Estimates, from a fitted model

ML-estimated highest zone-center phonon frequency [cm-1]
NdCuAu2 = 170
Re2WO6 = 810
KNbS3 = 440
Na2P2Pt = 470
PPt = 450
V0.82Hf0.18C0.82 = 750
B2Te3 (P2_1/c) = 860
CrAg(BiS3)2 = 360
SrBaCo(VO4)2 = 940
CuH4Ca2(BrO2)2 = 2800
Sr0.0348Ir0.5452Rh0.36Se2 = 260
Y0.5Ga0.5As = 240
GeCrMoO7 (P-1) = 990
ZrTa0.02Cr0.98Si = 390
Ba2SrOsO6 = 770
Mg4CN4 = 2100
Hf5O = 420
SrP7 = 520
Bi3.75P0.25Se3 = 220
La0.1Ca0.9Ge3 = 240
FeO8Sr2WZr = 830
CrTl(PS3)2 = 650
CuZr4InN5 = 660
AgBi3.8Sb0.2F13 = 510
Sc0.58Ga0.42N = 700
AgPCO = 1900
NaCsO = 340
Na2PdBr4 = 260
Cd0.9S0.1H2O2 = 3400
Mg2As1.23P0.77O7 (C2/m) = 1200
Ba7Mn4O12 = 580
K4Ba2Cl5O10 = 850